Estimated by a model fitted to DFT

- I4/mcm Ir3Si(110)/Fm-3m Co2MnSi(110) interface: ML-r²SCAN+rVV10 work of separation per unit area 4.7 J/m^2
- C2/m Sr2Ru3O10(100)/I4/mmm bismuth oxyselenide (112) interface: ML-r²SCAN+rVV10 (remark: this method failed a lab check: work of separation) work of separation per unit area 1.16 J/m^2
- Pnma Ru2Si(010) on Pnma Ca3SiO(001): ML-r²SCAN+rVV10 (remark: this method failed a lab check: work of separation) work of separation per unit area 1.77 J/m^2
- P4/mmm Sr2Nb5O9(001)/P-6m2 molybdenum phosphide (0001) interface: ML-r²SCAN+rVV10 work of separation per unit area 2.72 J/m^2
- P21/c Ca3WO6(010) on Pm-3m SrTiO3(110): ML-r²SCAN+rVV10 work of separation per unit area 2.61 J/m^2
- P42/mnm ruthenium dioxide (110)/Pbcn FeAl3Si2(001) interface: ML-r²SCAN+rVV10 work of separation per unit area 4.03 J/m^2
- Fm-3m protactinium nitride (111)/Imm2 copper germanium telluride (101) interface: ML-r²SCAN+rVV10 work of separation per unit area 2.6 J/m^2
- P6322 barium aluminate (10-10)/P-31m strontium metaantimonate (11-20) interface: ML-r²SCAN+rVV10 work of separation per unit area 2.08 J/m^2
- P21/c MoO2(100) on Ibam SiSe2(100): ML-r²SCAN+rVV10 (remark: this method failed a lab check: work of separation) work of separation per unit area 0.36 J/m^2
- C2/m CuAl(001)/R-3m NaTmS2(10-14) interface: ML-r²SCAN+rVV10 (remark: this method failed a lab check: work of separation) work of separation per unit area 1.27 J/m^2
- I4/mmm La2BiO2(101)/Pnma titanium monoboride (101) interface: ML-r²SCAN+rVV10 work of separation per unit area 2.58 J/m^2
- P4/mmm MnGa(001)/P42/nmc Nb4O5(100) interface: ML-r²SCAN+rVV10 work of separation per unit area 3.26 J/m^2
- P-3m1 Zr5Te6(11-20)/Fm-3m silver(110) interface: ML-r²SCAN+rVV10 work of separation per unit area 1.42 J/m^2
- interface between tantalum(110) and Ti-terminated titanium diboride (0001) (aluminium diboride structure): ML-r²SCAN+rVV10 (remark: this method has passed no lab check, and failed one on pairs that react) interface separation energy 5.16 J/m^2
- P4/mmm SrNb4O6(001)/P63/mmc cobalt(10-10) interface: ML-r²SCAN+rVV10 work of separation per unit area 2.07 J/m^2
- Pm-3m Pd3Sn(110)/I4/mmm Rb2HgO2(001) interface: ML-r²SCAN+rVV10 (remark: this method failed a lab check: work of separation) work of separation per unit area 0.49 J/m^2
- P-3m1 lanthanum oxide (0001)/Fm-3m potassium bromide (100) interface: ML-r²SCAN+rVV10 work of separation per unit area 0.33 J/m^2
- Pm-3m ZrIr3(100)/Pmc21 InGaN2(110) [wurtzite (10-10)] interface: ML-r²SCAN+rVV10 (remark: this method failed a lab check: work of separation) work of separation per unit area 2.98 J/m^2
- I4/mmm indium(110)/F-43m zinc telluride (110) interface: ML-r²SCAN+rVV10 (remark: this method failed a lab check: work of separation) work of separation per unit area 0.48 J/m^2
- P63/mmc tantalum disulfide (0001)/I-42d magnesium silicon arsenide (110) interface: ML-r²SCAN+rVV10 (remark: this method failed a lab check: work of separation) work of separation per unit area 0.53 J/m^2
- Pnma SrRuO3(010) on I41/a BaWO4(001): ML-r²SCAN+rVV10 (remark: this method failed a lab check: work of separation) work of separation per unit area 1.54 J/m^2
- I41/amd scandium vanadate (110)/R-3c aluminum fluoride (10-11) interface: ML-r²SCAN+rVV10 work of separation per unit area 1.07 J/m^2
- Pnma Cr3C(001)/Pnma Sr2Sn(101) interface: ML-r²SCAN+rVV10 (remark: this method failed a lab check: work of separation) work of separation per unit area 2.56 J/m^2
- Pnma neodymium orthoborate (101)/Pbca hafnium oxide (001) interface: ML-r²SCAN+rVV10 work of separation per unit area 1.73 J/m^2
- Pm-3m tetrairon nitride (111)/Fm-3m vanadium dihydride (111) interface: ML-r²SCAN+rVV10 work of separation per unit area 3.77 J/m^2
- P63/mmc manganese telluride (0001)/I4/mmm Ba2HfS4(110) interface: ML-r²SCAN+rVV10 work of separation per unit area 0.71 J/m^2
- Pm-3m SrMg(100)/C2/m aluminum niobate (001) interface: ML-r²SCAN+rVV10 (remark: this method failed a lab check: work of separation) work of separation per unit area 0.97 J/m^2
- Fm-3m KI(100) on Pnma Sr2Ge(100): ML-r²SCAN+rVV10 work of separation per unit area 0.44 J/m^2
- Pm-3m YPd3(111)/P-6m2 molybdenum monocarbide (10-10) interface: ML-r²SCAN+rVV10 work of separation per unit area 3.6 J/m^2
- Pnma nickel germanide (101)/P21 AsS2(100) interface: ML-r²SCAN+rVV10 (remark: this method failed a lab check: work of separation) work of separation per unit area 1.47 J/m^2
- P6/mmm LaGa2(0001) on Fdd2 Sr3P4(010): ML-r²SCAN+rVV10 (remark: this method failed a lab check: work of separation) work of separation per unit area 1.73 J/m^2
- Im-3m chromium(100)/Pnma strontium zirconate (010) interface: ML-r²SCAN+rVV10 (remark: this method failed a lab check: work of separation) work of separation per unit area 1.92 J/m^2